Approximate values from a learned model for materials that may not exist

Within ML-r²SCAN+rVV10, without spin-orbit coupling, over all directions, SnSi₁₅S₃₂ (Aem2, no. 39) is found to have a conduction-band effective mass of 1.44 m_e.
The point defect Mgᵢ in MgTe (P4/nmm, no. 129) (at the allowed chemical potentials that minimize its formation energy) was studied in ML-r²SCAN with HSE06 band edges (remark: further charges may be stable), where its defect formation energy at mid-gap equals 0.60 eV.